Predictions of a model fitted to DFT for real and hypothetical materials (not simulated directly).

Calculations on a (110)-oriented HfTiPd surface (Cmcm) with ML-DFT (r2SCAN) yield a surface energy of 2.07 J/m².
With ML-r2SCAN+rVV10, we obtain for the (0001) surface of PbAl2S4 (R-3m) a surface energy of 0.12 J/m².
Calculations on a (101)-oriented LaNbO3 surface (Pnma) with ML-DFT (r2SCAN) yield a surface energy of 1.17 J/m².
With ML-DFT (r2SCAN), we obtain for the (112) surface of Ru5AlSb2 (I4/mcm) a surface energy of 1.58 J/m².